* AcAuAsH in P3m1, Ga substitutional on As: ML-DD-RSH-CAM (remark: further charges may be stable) trap level Et − Ev (0/-) 0.13 eV
* Hf6MgSb2 in Cmmm: ML-r²SCAN predicted electronic band gap 0.00 eV